# Approximate values from a learned model for real and hypothetical materials

amorphous 29.9La2O3-36.4TiO2-16.9ZrO2-16.9HfO2 (mol%) by ML-r2SCAN (remark: a learned potential made the glass) → dielectric constant κ (static) 23.9
amorphous Ga81Sn19 oxide by ML-r2SCAN (remark: a learned potential made the glass) → dielectric constant κ (static) 12.1
amorphous Ga0.93Zr0.07O0.392N0.762 by ML-r2SCAN (remark: a learned potential made the glass) → dielectric constant κ (static) 14.0
amorphous 84TiO2·16SiO2 by ML-r2SCAN (remark: a learned potential made the glass) → dielectric constant κ (static) 22.6
amorphous Te63Si26Al11 oxide by ML-r2SCAN (remark: a learned potential made the glass) → dielectric constant κ (static) 13.0
amorphous 91.9ZnO·6.5In2O3·1.6Ga2O3 by ML-r2SCAN (remark: a learned potential made the glass) → dielectric constant κ (static) 12.7
amorphous Ge36Sn38Te26 by ML-r2SCAN (remark: a learned potential made the glass) → dielectric constant κ (static) 34.0
amorphous As38Te35Se27 by ML-r2SCAN (remark: a learned potential made the glass) → dielectric constant κ (static) 18.7
amorphous 47.7SnO2-16.1Ga2O3-12.9In2O3-23.2ZnO (mol%) by ML-r2SCAN (remark: a learned potential made the glass) → dielectric constant κ (static) 14.3
amorphous Se72Zn21Hf7 oxide by ML-r2SCAN (remark: a learned potential made the glass) → dielectric constant κ (static) 9.7
amorphous Si15Se77S8 by ML-r2SCAN (remark: a learned potential made the glass) → dielectric constant κ (static) 6.70
amorphous 78.6Al2O3-10.7SrO-10.7GeO2 (mol%) by ML-r2SCAN (remark: a learned potential made the glass) → dielectric constant κ (static) 8.9
amorphous Ge28Si13Te59 by ML-r2SCAN (remark: a learned potential made the glass) → dielectric constant κ (static) 19.6
amorphous Si26As54Te20 by ML-r2SCAN (remark: a learned potential made the glass) → dielectric constant κ (static) 13.4
amorphous Fe60Si40 oxide by ML-r2SCAN (remark: a learned potential made the glass) → dielectric constant κ (static) 8.3
amorphous Si0.66Al0.34O0.896N0.623 by ML-r2SCAN (remark: a learned potential made the glass) → dielectric constant κ (static) 7.24